# Neural-network predictions

## amorphous P₀.₉Ti₀.₁O₁.₅₅/GaN gate stack
ML-r²SCAN with hybrid band edges results
remark: a learned potential made the glass; this method failed a lab check
conduction-edge offset (P₀.₉Ti₀.₁O₁.₅₅ minus GaN): 3.62 eV

## Mn5TeCl9 [P21212]
ML-r²SCAN+rVV10 results
electron effective mass m*: 2.8 mₑ

## Cs₃Ag₃P₂ [P4/n]
ML-r²SCAN+rVV10 results
hole mass: 1.51 mₑ

## amorphous SiO₂/HfO₂ interface modified by an oxide layer of 50 at.% Gd and 50 at.% W on a cation basis
ML-DFT (r2SCAN) results
remark: a learned potential made the glass; this method failed a lab check; the HfO2 is largely crystalline
threshold voltage shift ΔVth: -0.251 V

## PbTm2Se4 [Pnma]
ML-r²SCANh results
E_f: -1.80 eV atom⁻¹

## ZnSnP₁₄ [Pnma], zinc interstitial migration, ion charge: 3, path: the easiest
ML-HSE06 on a learned potential's paths results
migration energy: 0.63 eV

## Ca₂Al₂Hf₂O₉ [Pbcn], erbium atom occupying a calcium lattice site
ML-r²SCAN with HSE06 band edges results
remark: further charges may be stable; 4f levels left out
E(0/−) - E_VBM: 6.19 eV

## amorphous SiO2/HfO2 with an oxide layer of 75% Li and 25% Ge
ML-DFT (r2SCAN) results
remark: a learned potential made the glass; this method failed a lab check; the HfO2 is largely crystalline
threshold voltage shift ΔVth: -0.713 V